These calculated values have been blurred a little, so none is exact

HfSiO4 (hafnium orthosilicate) (No. 141), (Al_{Si} + H_{i}) complex / approximate HSE06 / binding energy (positive if they attract) (Al_Si(-1) + H_i(+1) → Al_Si–H_i(0)): 0.77 eV
4H-carborundum, (N_{C} + N_{C}) complex / approximate HSE06 / binding energy (positive if they attract) (N_C(+1) + N_C(+1) + 2 e⁻ → N_C–N_C(0)): 0 eV
HfZrO4 (hafnium zirconate) (No. 7), (Al_{Hf} + Ta_{Hf}) complex, alloy in an ordered configuration / approximate HSE06 / transition level above valence band (0/-1): 5.17 eV
2H-aluminium nitride, (Sc_{Al} + Si_{Al}) complex / approximate HSE06 / binding energy (positive if they attract) (Sc_Al(0) + Si_Al(+1) + e⁻ → Sc_Al–Si_Al(0)): 0.99 eV